Surrogate-model predictions

Within ML-r2SCAN+rVV10, P6/mmm LaCu2(0001) on P4/nmm Ba2OTe(001) (remark: this method failed a lab check: work of separation) is found to have a work of separation of 0.72 J/m².
the ZnSnAs2(110)/InGaAs2(112) [zincblende (110)] interface was studied in ML-r2SCAN+rVV10, where its work of separation equals 1.54 J/m².
the Ni2Si(100)/GeAsSe(001) interface was studied in ML-r2SCAN+rVV10 (remark: this method failed a lab check: work of separation), where its work of separation equals 1.21 J/m².
Within ML-r2SCAN+rVV10, Pnma Co2Si(101) on P63/m Sr3GaN3(10-11) (remark: this method failed a lab check: work of separation) is found to have a work of separation of 1.61 J/m².
Within ML-r2SCAN+rVV10, the Co2B(211)/Cr3C2(101) interface is found to have a work of separation of 4.42 J/m².
the VN(100)/Th(110) interface was studied in ML-r2SCAN+rVV10, where its work of separation equals 2.23 J/m².
Within ML-r2SCAN+rVV10, the Ir(110)/tetragonal MoO2(100) interface is found to have a work of separation of 2.74 J/m².
Within ML-r2SCAN+rVV10, the PtF4(110)/La2Pd2O5(100) interface is found to have a work of separation of 2.39 J/m².
Within ML-r2SCAN+rVV10, the TiIr3(110)/CuGaSe2(110) interface (remark: this method failed a lab check: work of separation) is found to have a work of separation of 2.71 J/m².
Within ML-r2SCAN+rVV10, Fm-3m InTe(110) on P-31m Ta2N(10-10) is found to have a work of separation of 2 J/m².
Cd(0001) on CaSnO3(001) (orthorhombic perovskite structure) was studied in ML-r2SCAN+rVV10 (remark: this method failed a lab check: a work of adhesion's change between two substrates), where its work of separation equals 0.81 J/m².
the ZrGe(001)/c-BN(110) interface was studied in ML-r2SCAN+rVV10 (remark: this method failed a lab check: work of separation), where its work of separation equals 1.32 J/m².
Within ML-r2SCAN+rVV10, Pnma Co2Si(100) on Pm-3n Mo3Ga(110) is found to have a work of separation of 5.39 J/m².
Within ML-r2SCAN+rVV10, the MgO(100)/CdSiAs2(110) interface is found to have a work of separation of 0.29 J/m².
Pnma Ir2Si(001) on Pm-3n Nb3Sn(100) was studied in ML-r2SCAN+rVV10, where its work of separation equals 4.39 J/m².
Within ML-r2SCAN+rVV10, the VB(001)/GeF2(100) interface (remark: this method failed a lab check: work of separation) is found to have a work of separation of 1.8 J/m².
Within ML-r2SCAN+rVV10, the Sc5Ge3(10-10)/RbLuSe2(10-14) interface (remark: this method failed a lab check: work of separation) is found to have a work of separation of 1.03 J/m².
Within ML-r2SCAN+rVV10, the K2PtS2(011)/Si(110) interface is found to have a work of separation of 0.39 J/m².
Within ML-r2SCAN+rVV10, the Nb5Te4(110)/NbPd3(101) interface is found to have a work of separation of 2.36 J/m².
Within ML-r2SCAN+rVV10, the Ta2C(01-11)/KZnF3(110) interface (remark: this method failed a lab check: work of separation) is found to have a work of separation of 1.3 J/m².
Fm-3m Co2MnGe(111) on P42/nmc Nb4O5(201) was studied in ML-r2SCAN+rVV10, where its work of separation equals 2.85 J/m².
Within ML-r2SCAN+rVV10, the V3Sb(100)/Zr3Te(100) interface is found to have a work of separation of 3.25 J/m².
Within ML-r2SCAN+rVV10, the Ti2GaN(0001)/LiO(11-20) interface (remark: this method failed a lab check: work of separation) is found to have a work of separation of 8.6 J/m².
Within ML-r2SCAN+rVV10, the Th(111)/Ni3P(110) interface is found to have a work of separation of 3.28 J/m².
Al(001) on BaSO4(100) (baryte structure) was studied in ML-r2SCAN+rVV10 (remark: this method failed a lab check: a work of adhesion's change between two substrates), where its work of separation equals 0.52 J/m².
the V2AlC(0001)/ferroelectric orthorhombic ZrO2(100) interface was studied in ML-r2SCAN+rVV10 (remark: this method failed a lab check: work of separation), where its work of separation equals 2.77 J/m².
the PbTe(100)/Cu3NbS4(110) interface was studied in ML-r2SCAN+rVV10, where its work of separation equals 0.6 J/m².
the Ni3B(010)/MoP(0001) interface was studied in ML-r2SCAN+rVV10, where its work of separation equals 5.09 J/m².
Within ML-r2SCAN+rVV10, Pb(001) on W-terminated WC(0001) (remark: this method has passed no lab check, and failed one on pairs that react) is found to have a work of separation of 2.44 J/m².
the VFeSb(110)/PtO2(100) interface was studied in ML-r2SCAN+rVV10, where its work of separation equals 3.46 J/m².
Within ML-r2SCAN+rVV10, the TaB(010)/V6Si5(011) interface is found to have a work of separation of 4.8 J/m².
P4/mbm Hf3Si2(100) on Cmcm AgCuS(010) was studied in ML-r2SCAN+rVV10 (remark: this method failed a lab check: work of separation), where its work of separation equals 2.83 J/m².